Values estimated by a neural network for real and hypothetical materials (not calculations)

BaWO₄(001)–Cu₃Au(111) interface
functional: ML-r²SCAN+rVV10
remark: this method failed a lab check
W_sep: 0.54 J/m2

Sr3CaSb2S (Immm)
functional: ML-r²SCAN+rVV10
electron effective mass m*: 0.34 mₑ

Ca₂Y₂Cu₆Ag₂Ge₇ (Pmmm, orthorhombic), (211)-oriented surface
functional: ML-RPBE
H adsorption energy (RPBE): -0.22 eV

ScV₆Ge (C2/m, monoclinic)
functional: ML-r2SCAN meta-GGA
formation energy: -0.13 eV atom⁻¹

Cs3BaCoHS3O9 (P-1)
functional: ML-r2SCAN meta-GGA
high-frequency dielectric constant ε∞ (r2SCAN): 2.86

VSe₂/1L-BiOBr contact
functional: ML-r²SCAN+rVV10 with HSE06 band edges
remark: this method failed a lab check
n-type SBH: 0.34 eV

CaPtAl4Ge2 (R-3m)
functional: ML-r2SCAN meta-GGA
formation energy: -0.66 eV atom⁻¹

ScTl2 (P4/mmm), (101) surface
functional: ML-r2SCAN meta-GGA
surface energy: 0.72 J/m2

Al₀.₆₂₅In₀.₃₇₅As/InP₀.₄₃₇₅As₀.₅₆₂₅ interface, (110) orientation, at the in-plane lattice constant of In₀.₁₈₇₅Ga₀.₈₁₂₅Sb
functional: ML-HSE06 + SOC
remark: this method failed a lab check
ΔEv (In₀.₃₇₅Al₀.₆₂₅As relative to InAs₀.₅₆₂₅P₀.₄₃₇₅): 0.01 eV

Co₈Al₂Sn (Cmm2, orthorhombic)
functional: ML-r2SCAN meta-GGA
plasma frequency: 4.57 eV

ZnGa₂Se₄ (P2₁/m, monoclinic)
functional: ML-r²SCAN and r²SCAN+rVV10
static dielectric constant κ: 9.9

VNi₃ in contact with SiGe(100)
functional: ML-r2SCAN meta-GGA
interfacial energy γ: 0.28 J/m2

Ag₂YBSe₄ (I-4, tetragonal)
functional: ML-r2SCAN meta-GGA
mh: 1.06 mₑ

InGe₃P (Imm2, orthorhombic)
functional: ML-r²SCAN+rVV10
electron effective mass m*: 0.076 mₑ

Ba3Al4Cr4CuO16 (C2/c)
functional: ML-r²SCAN+U
formation energy: -2.86 eV atom⁻¹

HfZr₂N₄ (Cmcm, orthorhombic)
functional: ML-r2SCAN meta-GGA
high-frequency dielectric constant ε∞ (r2SCAN): 11.1